Estimated by a model fitted to DFT

The potassium-germanium pair (K_i–Ge_Si) in beta-Si3N4 [P63/m] was studied in ML-estimated HSE06, where its pair binding energy for neutral pair from neutral constituents (isolated defects minus complex) equals 0.98 eV.
The manganese-germanium pair (Mn_In–Ge_In) in cubic In2O3 was studied in estimated HSE06, where its pair binding energy for (Ge_In-Mn_In)^•• from Ge_In^• + Mn_In^• (isolated defects minus complex) equals -0.26 eV.
Within ML-predicted HSE06, the vacancy-potassium pair (V_N–K_Ga) in wurtzite GaN [P63mc] is found to have a pair binding energy for n-type limit, EF = Ec (isolated defects minus complex) of 2.46 eV.
Within ML-predicted HSE06, the silicon-oxygen pair (Si_In–O_As) in CuAu-I ordered In0.5Ga0.5As [P-4m2] (alloy with ordered site occupancy) is found to have a pair binding energy for neutral pair from neutral constituents (isolated defects minus complex) of 0.33 eV.
The vacancy-zinc pair (V_Ge–Zn_Ge) in hexagonal GeO2 was studied in ML-estimated HSE06, where its pair binding energy for neutral pair from neutral constituents (isolated defects minus complex) equals 2.31 eV.
Within ML-predicted HSE06, the fluorine-carbon pair (F_i–C_i) in monoclinic HfO2 is found to have a pair binding energy for (C_i-F_i)′′′ from C_i′′ + F_i′ (isolated defects minus complex) of 0.11 eV.
The potassium-carbon pair (K_i–C_La) in hexagonal La2O3 was studied in ML-estimated HSE06, where its pair binding energy for (C_La-K_i)′′′′ from C_La′′′′′ + K_i^• (isolated defects minus complex) equals 1.79 eV.
Within ML-HSE06, the lithium-beryllium pair (Li_Zn–Be_In) in monoclinic InGaZnO4 [P2/m] (alloy with ordered site occupancy) is found to have a pair binding energy for neutral pair from neutral constituents (isolated defects minus complex) of 0.55 eV.